a-SnOxNy (O:N = 25:75) was studied in ML-r2SCAN+rVV10 (remark: a learned potential made the glass), where its volumetric mass density equals 6.43 g/cm³.
amorphous Al0.8Hf0.2O0.97N0.42 on Ge was studied in ML-r2SCAN with hybrid band edges (remark: a learned potential made the glass; this method failed a lab check), where its conduction-band offset (Al₀.₈Hf₀.₂O₀.₉₇N₀.₄₂ minus Ge) equals 2.31 eV.
Within ML-hybrid DFT (HSE06), BaBeH2F2 in C2/m is found to have an electronic contribution to the dielectric constant of 2.67.
Within ML-r2SCAN+D4, Y₂SiC₄ in No. 166 is found to have a predicted E_g of 0.00 eV.
Within ML-r2SCAN+rVV10, the (001) surface plane of nickel polonide in No. 129 is found to have a work function Φ of 4.21 eV.
Within ML-hybrid DFT (HSE06), Ca₃Al₃N₅ in No. 2 is found to have an electronic contribution to the dielectric constant of 4.54.
a-Ga₀.₂₁Ge₀.₃S₀.₄₉ was studied in an ML model of a learned potential, where its volumetric mass density equals 3.61 g/cm³.
Within ML-r2SCAN+rVV10, the (010) surface of TlNb2PS10 in Pc is found to have a surface formation energy of 0.22 J/m2.
Within ML-r2SCAN with HSE06 band edges, the point defect Mg_Al in ordered In₀.₅Al₀.₅N in No. 26 (remark: further charges may be stable) is found to have a (1-/0) thermodynamic transition level above the valence band edge of 0.42 eV.
a-Sr₀.₄₂Si₀.₃₄Y₀.₂₄O₁.₄₆ was studied in ML-hybrid DFT (HSE06) (remark: a learned potential made the glass), where its predicted band gap including tail states equals 5.13 eV.
Within ML-r2SCAN+D3, a-Ga₀.₂₁Te₀.₂₉Se₀.₂₅S₀.₂₅ (remark: a learned potential made the glass) is found to have a per-atom formation energy of -0.27 eV/atom.
LiNiSn in No. 216 was studied in ML-DFT (r2SCAN), where its bare plasma frequency ω_pl equals 6.88 eV.